Approximate values from a learned model for possibly hypothetical materials (not calculations)

Within ML-HSE06, monoclinic KLiP2O6 in C2/c is found to have a predicted band gap of 7.3 eV.